Machine-learning estimates for real and hypothetical materials.

[ML-DFT (r2SCAN)] La₄MnGa₈Co₇ in I4/mmm, tetragonal: permittivity at 633 nm (ε2) = 19.1
[ML-DFT (r2SCAN)] Zn6Ga3SbPt2 in Immm: permittivity at 633 nm (ε2) = 27.8